At the ML-DFT-r2SCAN level, the cerium nickel antimonide CeNiSb [F-43m, #216] shows a plasma frequency of 0.69 eV.
At the ML model of a learned potential level, Ge–Sb–Se glass (11 at.% Ge, 4 at.% Sb and 85 at.% Se) shows a mass density of 4.15 g/cm3.
At the ML-DFT-r2SCAN level, the (100) SiBO2N surface [Ima2, #46] shows a surface energy σ of 1.42 J m⁻².
According to ML-DFT-r2SCAN, the (151) surface of Nb4WMo [Cmmm] has a surface energy σ of 2.74 J m⁻².